Values estimated by a neural network (not calculations).

1L GaTe/WSi2(110) interface by ML-r²SCAN+rVV10 -> work of adhesion W_adh for rigid separation 0.9 J/m²
1L WSe2/IrTe2 interface by ML-r²SCAN+rVV10 -> work of adhesion W_adh for rigid separation 0.3 J/m²
1L WSi2N4/Cu3Au(111) interface by ML-r²SCAN+rVV10 -> work of adhesion W_adh for rigid separation 0.4 J/m²
1L HfS2/Sb(01-12) interface by ML-r²SCAN+rVV10 -> work of adhesion W_adh for rigid separation 0.3 J/m²
1L PdSe2/TaN(100) interface by ML-r²SCAN+rVV10 -> work of adhesion W_adh for rigid separation 3.7 J/m²
1L BiOCl/ZrSiTe interface by ML-r²SCAN+rVV10 -> work of adhesion W_adh for rigid separation 0.2 J/m²
1L GaSe/Ni(100) interface by ML-r²SCAN+rVV10 -> work of adhesion W_adh for rigid separation 1.1 J/m²
monolayer PbI2 on Ru(10-11) by ML-r²SCAN+rVV10 -> work of adhesion W_adh for rigid separation 1.1 J/m²
1L WS2/NbS2 interface by ML-r²SCAN+rVV10 -> work of adhesion W_adh for rigid separation 0.3 J/m²
1L BiOI/Ti(11-20) interface by ML-r²SCAN+rVV10 -> work of adhesion W_adh for rigid separation 1.5 J/m²
1L MoS2/Pt3Sn(111) interface by ML-r²SCAN+rVV10 -> work of adhesion W_adh for rigid separation 0.9 J/m²
1L MoSSe (Se side down)/Al(100) interface by ML-r²SCAN+rVV10 -> work of adhesion W_adh for rigid separation 0.4 J/m²
1L BiOCl/CoSi2(111) interface by ML-r²SCAN+rVV10 -> work of adhesion W_adh for rigid separation 0.3 J/m²
1L PtS2/NbSe2 interface by ML-r²SCAN+rVV10 -> work of adhesion W_adh for rigid separation 0.3 J/m²
monolayer GaS on Pb(110) by ML-r²SCAN+rVV10 -> work of adhesion W_adh for rigid separation 0.3 J/m²
monolayer MoTe2 on HfN(100) by ML-r²SCAN+rVV10 -> work of adhesion W_adh for rigid separation 1.4 J/m²
1L MoSi2N4/Cd(10-10) interface by ML-r²SCAN+rVV10 -> work of adhesion W_adh for rigid separation 0.3 J/m²
monolayer HfSe2 on Nb2CS2 by ML-r²SCAN+rVV10 -> work of adhesion W_adh for rigid separation 0.3 J/m²
1L BiOI/NiAl(110) interface by ML-r²SCAN+rVV10 -> work of adhesion W_adh for rigid separation 0.3 J/m²
1L PtS2/Cu3Au(111) interface by ML-r²SCAN+rVV10 -> work of adhesion W_adh for rigid separation 1.1 J/m²
1L SnS2/TiS2 interface by ML-r²SCAN+rVV10 -> work of adhesion W_adh for rigid separation 0.2 J/m²
1L SnSe2/NiTe2 interface by ML-r²SCAN+rVV10 -> work of adhesion W_adh for rigid separation 0.3 J/m²
1L ZrSe3/Pt3Sn(111) interface by ML-r²SCAN+rVV10 -> work of adhesion W_adh for rigid separation 1.4 J/m²
1L BiOI/Ag(100) interface by ML-r²SCAN+rVV10 -> work of adhesion W_adh for rigid separation 0.5 J/m²